Machine-learning estimates, not calculations

Task: estimate the ML-r2SCAN+rVV10 result for P63/mcm Zr5Si3(10-10) on Fm-3m PrH2(110).
Answer: work of separation W<sub>sep</sub> 2.3 J m-2

Q: What does ML-r2SCAN+rVV10 give for hexagonal FeSn(10-10) deposited on orthorhombic NbB(010)?
A: The work of separation W<sub>sep</sub> is 3.2 J m-2.

Q: What does ML-r2SCAN+rVV10 give for a Fm-3m Cs2PtCl6(111)/F-43m GaN(111)A stack?
A: The work of separation W<sub>sep</sub> is 0.5 J m-2.

Task: estimate the ML-r2SCAN+rVV10 result for R-3c IrF3(10-11) on Cmc21 Ge2ON2(010).
Answer: work of separation W<sub>sep</sub> 1.9 J m-2

Q: What does ML-r2SCAN+rVV10 give for orthorhombic PtSi(101) deposited on cubic TaIr<sub>3</sub>(110)?
A: The work of separation W<sub>sep</sub> is 4.6 J m-2.

Task: estimate the ML-r2SCAN+rVV10 result for orthorhombic Pt<sub>2</sub>Ge<sub>3</sub>(100) deposited on rutile-type RuO<sub>2</sub>(100).
Answer: work of separation W<sub>sep</sub> 2.1 J m-2

Q: What does ML-r2SCAN+rVV10 give for I4/mmm Pt2Si(100) on Ibam SiSe2(110) (remark: this method failed a lab check: work of separation)?
A: The work of separation W<sub>sep</sub> is 0.4 J m-2.

Q: What does ML-r2SCAN+rVV10 give for orthorhombic Cu<sub>2</sub>SnTe<sub>3</sub>(121) deposited on tetragonal FePd(101)?
A: The work of separation W<sub>sep</sub> is 1.9 J m-2.